Estimated by a model fitted to DFT

compound	symmetry	case	theory	result
quartz (silica)	P3_221, #154	Fe atom occupying a Si lattice site next to a Ba atom occupying a Si lattice site (Fe_Si–Ba_Si)	ML-estimated HSE06	pair binding energy (positive if bound) for Ba_Si^+1 + Fe_Si^0 -> (Ba_Si–Fe_Si)^+1 1.47 eV
monoclinic hafnium oxide	-	N atom occupying an O lattice site next to an As atom occupying an O lattice site (N_O–As_O)	surrogate HSE06	pair binding energy (positive if bound) for Fermi level in the middle of the gap 0.5 eV
monoclinic ZrO2	P21/c	In on Zr's site next to Ti on Zr's site	surrogate HSE06	pair binding energy (positive if bound) for neutral defects 0.22 eV